tetragonal BS₃ (space group P-42₁m), phosphorus replacing sulfur by ML-HSE06 (remark: further charges may be stable) -> (−1/0) acceptor level above the valence band 1.55 eV
orthorhombic CuBi₂SbS₅ (space group Cmc2₁), sulfur self-interstitial by ML-HSE06 (remark: further charges may be stable) -> (−1/0) acceptor level above the valence band 0.85 eV
orthorhombic Ga₄Si₆B₂O₂₁ (space group Aem2), oxygen vacancy by ML-r2SCAN (remark: further charges may be stable) -> (−1/0) acceptor level above the valence band 5.85 eV
rhombohedral MoTe₂ (space group R3m), bismuth replacing tellurium by ML-r2SCAN+rVV10 with HSE06 band edges (remark: further charges may be stable) -> (−1/0) acceptor level above the valence band 0.08 eV